fcc Pb (110)/α-SrTa2O6 (100) Schottky contact / ML-r2SCAN+rVV10 with HSE06 band edges (remark: this method failed a lab check) / electron barrier: 0.30 eV
rock-salt GdSb (100)/tetragonal Ba2SnO4 (001) Schottky contact / ML-r2SCAN+rVV10 with HSE06 band edges (remark: this method failed a lab check; 4f levels left out) / electron barrier: 0.74 eV
Pnma Ni3B(011) on I-42m Ag2ZnSnS4(001) / ML-r2SCAN+rVV10 with HSE06 band edges (remark: this method failed a lab check) / electron barrier: 0.35 eV
hexagonal TaSi2 (10-10)/trigonal GeO2 (10-11) Schottky contact / ML-r2SCAN+rVV10 with HSE06 band edges (remark: this method failed a lab check) / electron barrier: 0.57 eV
P6/mmm La10Si8O3(10-10) on P212121 BaGeO3(001) / ML-r2SCAN+rVV10 with HSE06 band edges (remark: this method failed a lab check) / electron barrier: 0.38 eV
cubic LaSn3 (100)/cubic SiGe (110) Schottky contact / ML-r2SCAN+rVV10 with HSE06 band edges (remark: this method failed a lab check) / electron barrier: 0.84 eV
antifluorite Ir2P (110)/orthorhombic InS (100) Schottky contact / ML-r2SCAN+rVV10 with HSE06 band edges (remark: this method failed a lab check) / electron barrier: 0.29 eV
tetragonal TaTe4 (100)/triclinic HfZrO4 (001) [baddeleyite (001)] Schottky contact / ML-r2SCAN+rVV10 with HSE06 band edges (remark: this method failed a lab check) / electron barrier: 2.41 eV